ML-r2SCAN+rVV10 gives TiTaBi$_4$ (#10) a shear modulus of 24.7 GPa. ML-r2SCAN gives Er2Pd3In5 (Cmc21) a shear modulus of 29.4 GPa. ML-r2SCAN gives La4Mn2GeAs7Ir6 (Pmmm) a shear modulus of 60 GPa. ML-r2SCAN gives SrCa$_5$ (#65) a shear modulus of 7.8 GPa. ML-r2SCAN predicts that Al$_3$Mo$_3$O$_6$F$_{17}$ (#21) has a shear modulus of 29.2 GPa. ML-r2SCAN+rVV10 predicts that C$_6$H$_2$F$_4$ (#14) has a shear modulus of 5.9 GPa. ML-r2SCAN predicts that MgGe$_2$Zn (#123) has a shear modulus of 15.2 GPa. ML-r2SCAN predicts that HfTi$_5$Ga$_6$ (#71) has a shear modulus of 77 GPa.